Estimated by a model fitted to DFT

Q: What does ML-hybrid DFT (HSE06) give for the Be-Ba pair (Beᵢ–Ba_Hf) in monoclinic HfO₂?
A: The Eb (Fermi level at the host's own trapped hole's level, energy cost of separating the pair) is -0.2 eV.

Q: What does ML-hybrid DFT (HSE06) give for the Mn-S pair (Mnᵢ–S_Si) in Si?
A: The Eb (S_Si[+] + Mnᵢ[+] ⇌ (S_Si–Mnᵢ)[2+], energy cost of separating the pair) is 0.78 eV.